{"formula": "La", "sg": "P63/mmc", "case": "dilute Mg solute", "xc": "ML-DFT (r2SCAN)", "heat of solution from its element [eV]": -0.10}
{"formula": "tetragonal CsRbSe", "sg": "P4/nmm", "xc": "ML-DFT (r2SCAN)", "estimated band gap [eV]": 2.38}